README: all listed values are machine-learned estimates of what the stated method would give and should not be cited as calculations or measurements. Some random noise has been added.

In the case of the N_Si substitutional defect at an interface site in the NbGe2/SiGe(110) stack (remark: an idealized interface), the bulk-to-interface segregation energy from ML-estimated r2SCAN is -2.7 eV.
The ML-estimated HSE06 prediction for the neutral-state binding energy of the first-neighbour pair formed by As at a site normally held by O and an interstitial Cl atom in BeO (P63mc) is about 0.47 eV.
ML-estimated HSE06 puts the vacancy-dopant cluster binding energy (amount by which the neutral cluster lies below all its isolated neutral parts) for the CSbV complex in Ge at 1.16 eV.
For the defect binding energy (pair and separate parts all uncharged, positive means bound) of the 1NN complex of one vanadium atom in an interstitial position with one Mg atom in place of a host In atom in bixbyite In2O3, ML-estimated HSE06 yields about 3.7 eV.
Q: What is the ML-estimated HSE06 neutral-state binding energy for the 1NN complex of Hf occupying one Mg site with Ni at a site normally held by Mg in rock-salt MgO? A: 2.2 eV.
This section concerns the RhSi (FeSi type)/SiGe(001) heterointerface hosting the Cu_i defect (remark: an idealized interface), whose dopant segregation energy in ML-estimated r2SCAN is -1.55 eV.
The ML-estimated r2SCAN+rVV10 result for the work of separation after relaxation of Ru(0001)/rutile-type SnO2(110) with 1.1e15 atoms/cm² of N between film and substrate (remark: this method failed a lab check: a work of adhesion's change between two substrates) is 0.4 J/m2.
The ML-estimated r2SCAN result for the relaxed film-substrate work of separation of the CuZn(110)/Co2Si-type Ni2Si(210) interface with N at a coverage of 0.55 ML (remark: not checked against measurements) is 1.9 J/m².
For a complex of Se on the Ge sublattice and the Se-on-Si substitution at nearest-neighbour separation in SiGe (F-43m), the ML-estimated HSE06 binding energy (energy released when two neutral defects form a neutral pair) is 1.6 eV.
System: an extra Nb atom between lattice sites paired with In occupying one Al site at nearest-neighbour distance in Al2O3 (C2/m); functional: ML-estimated HSE06; pairing energy (isolated neutral defects minus neutral pair, positive if bound): about 1.33 eV.
